{"compound": "Ga₆RuIn₅", "space_group": "#58", "method": "ML-r2SCAN", "plasma frequency [eV]": 4.20}
{"compound": "Sr6Os2ON6", "space_group": "Cmm2", "method": "ML-r2SCAN", "plasma frequency [eV]": 0.74}
{"compound": "Sn₄AsTe₇", "space_group": "#164", "method": "ML-r2SCAN+rVV10", "plasma frequency [eV]": 2.45}
{"compound": "Sr2Au3Bi", "space_group": "R-3m", "method": "ML-r2SCAN+rVV10", "plasma frequency [eV]": 4.35}
{"compound": "Na₄Fe₈CoAgAu", "space_group": "#124", "method": "ML-r2SCAN", "plasma frequency [eV]": 3.78}
{"compound": "Sr₆La₃DyMg₂Pt₄", "space_group": "#166", "method": "ML-r2SCAN+rVV10", "plasma frequency [eV]": 2.09}
{"compound": "BiIr₂O₇", "space_group": "#25", "method": "ML-r2SCAN+rVV10", "plasma frequency [eV]": 2.17}
{"compound": "Sr6IrMn", "space_group": "C2/m", "method": "ML-r2SCAN+rVV10", "plasma frequency [eV]": 1.89}